Approximate values: calculated results with some random noise added.

The approximate HSE06 data give the E_bind ((Si_Ga–H_i)^2+ from Si_Ga^+ + H_i^+, > 0 is attractive) for Si on Ga's site next to interstitial H in zinc-blende GaP (F-43m) as about -0.33 eV.
We report the approximate r²SCAN E_bind ((B_Al–V_N)^- from B_Al^0 + V_N^-, > 0 is attractive) for B on Al's site next to a vacancy of N in wurtzite AlN (P63mc) (remark: B_Al–v_N can rearrange into a lower defect) as about 1.0 eV.
Approximate HSE06 predicts the E_bind ((Si_As–H_i)^2- from Si_As^- + H_i^-, > 0 is attractive) for the (H_i–Si_As) defect complex in c-BAs to be -0.44 eV.
Turning to the (Zr_Al–Ti_Al) defect complex in wurtzite AlN, the approximate r²SCAN E_bind ((Ti_Al–Zr_Al)^2+ from Ti_Al^+ + Zr_Al^+, > 0 is attractive) amounts to about -0.11 eV.
In the approximate HSE06 description of C on O's site next to a vacancy of O in HfZrO4 (Pc, an ordered alloy) (remark: the host may rearrange around C_O(+4)), the E_bind (Fermi level in the middle of the gap, > 0 is attractive) is 0.7 eV.
